| crystal | space group | theory | rigidity modulus [GPa] |
|---|---|---|---|
| FeTi2NbO8 | Amm2 | ML-r2SCAN | 96 |